# A fitted model's guesses for known or invented materials (not simulated directly)

Formula & Symmetry & System & Method & Remark & Result \\
\hline
V & P6/mmm & dilute Y solute & ML-r²SCAN & - & dissolution energy from the elemental solute 2.40 eV \\
MgZn3CdCoTe2Se4 & Cc, no. 9 & - & ML-HSE06 & - & electronic dielectric constant 6.23 \\
CaLaNbPbO6 & P-1, no. 2 & neutral vacancy on the oxygen sublattice, O-rich & ML-r²SCAN & - & formation energy 5.29 eV \\
amorphous Te0.94Al0.06OxNy (N/(N+O) = 0.58) & - & - & ML-r²SCAN & a learned potential made the glass & static k value 21.5 \\
NaCrGeSeTe3(001) surface & P-1, no. 2 & - & ML-r²SCAN & - & IP 4.26 eV \\
Li2BaGeSe4 & I-4, no. 82 & - & ML-r2SCAN+rVV10 & - & B_0 34.2 GPa \\
Ru2Si(100) (Pnma) contact to yttrium phosphate (110) (I41/amd) & - & - & ML-r2SCAN+rVV10 with HSE06 band edges & this method failed a lab check & Schottky barrier to the conduction band 3.16 eV \\
Be4BAsS4(11-20) surface & R3m, no. 160 & - & ML-r²SCAN & - & E_surf 0.78 J/m² \\
CaY2ZrO6 & R3 & Mn on Zr's site & ML-r2SCAN with HSE06 band edges & further charges may be stable & (+/0) CTL above the VBM 1.34 eV \\
VCd3Cu6Ge3PS15 & P-1, no. 2 & - & ML-r²SCAN & - & hole effective mass 4.1 mₑ \\
amorphous Sb46Se6Si17Te31 & - & - & ML-r2SCAN+rVV10 & a learned potential made the glass & Young modulus 25.2 GPa \\
PtGeSe & Pca21 & interstitial Co, in the growth that favours it most & ML-r2SCAN with HSE06 band edges & further charges may be stable & E_form (E_F at midgap) 2.12 eV \\
Ba3Ca6YGeO12 & Cmcm & (130) surface & ML-r²SCAN & - & IP 2.04 eV \\
InGa3Ir2 & P-62m & (11-20) surface & ML-r²SCAN & - & E_surf 1.16 J/m² \\
ZrNbMoS5 & P3m1, no. 156 & - & ML-r2SCAN+rVV10 & - & formation energy -1.33 eV per atom \\
Gd5Sc5WO18 & P43, no. 78 & - & ML-r²SCAN & - & electronic dielectric constant 4.53 \\